Surrogate-model predictions

- bulk 2H-tungsten disulfide, Gaᵢ migration, charge state +3: estimated hybrid DFT (HSE06) migration barrier 1.04 eV
- ordered zinc-blende In₀.₅Ga₀.₅As, Feᵢ migration, charge state 0: ML-predicted DFT (r2SCAN) migration barrier 0.33 eV
- La2O3 in P-3m1, Zr migration by the interstitial mechanism, hexagonal, charge +4: ML-predicted hybrid DFT (HSE06) migration barrier 1.75 eV
- silicon (Si), interstitial vanadium diffusion, charge state -1: ML-estimated DFT (r2SCAN) migration barrier 1.35 eV
- tungsten (W), Mn–vacancy pair moving on the W sublattice: ML-estimated DFT (r2SCAN) migration barrier 1.96 eV
- rhombohedral yttrium oxyfluoride, Ruᵢ migration, charge state +2: ML-estimated hybrid DFT (HSE06) migration barrier 2.44 eV
- zinc-blende boron nitride, Nb–vacancy pair moving on the B sublattice, charge state -1: ML-hybrid DFT (HSE06) migration barrier 3.92 eV
- fluorite-type calcium fluoride, Brᵢ migration, charge state +1: estimated DFT (r2SCAN) migration barrier 1.06 eV
- gallium phosphide (GaP), Zrᵢ migration, charge state +1: estimated DFT (r2SCAN) migration barrier 1.99 eV
- TiN in Fm-3m, Ta migration by the vacancy mechanism, rock-salt, on N's site, paired with a vacancy of N: ML-predicted DFT (r2SCAN) migration barrier 3.95 eV
- diamond-cubic carbon, Alᵢ migration, charge state -1: estimated hybrid DFT (HSE06) migration barrier 3.21 eV
- NiSi2 in Fm-3m, Bi migration by the vacancy mechanism, fluorite-type, on Si's site, paired with a vacancy of Si: estimated DFT (r2SCAN) migration barrier 1.82 eV
- β-silicon nitride, Mnᵢ migration, charge state +3: ML-predicted hybrid DFT (HSE06) migration barrier 0.31 eV
- rhombohedral lithium tantalate, S–vacancy pair moving on the O sublattice, charge state +2: surrogate hybrid DFT (HSE06) migration barrier 2.11 eV
- WSe2 in P63/mmc, Hf migration by the interstitial mechanism, bulk 2H, charge +2: ML-DFT (r2SCAN) migration barrier 1.88 eV
- germanium (Ge), Pdᵢ migration, charge state +1: ML-estimated DFT (r2SCAN) migration barrier 0.18 eV